Neural-network predictions for materials that may not exist (not calculations)

* As4S5In (P4/mmm): ML-r²SCAN imaginary part of the dielectric constant at a wavelength of 633 nm 8.1
* MnVPd2Se4O4 (Immm): ML-r²SCAN imaginary part of the dielectric constant at a wavelength of 633 nm 10.3
* Ir2TiIn (Fm-3m): ML-r²SCAN imaginary part of the dielectric constant at a wavelength of 633 nm 20.2
* Ti8AlZnB4AsP (P-6m2): ML-r²SCAN imaginary part of the dielectric constant at a wavelength of 633 nm 17.0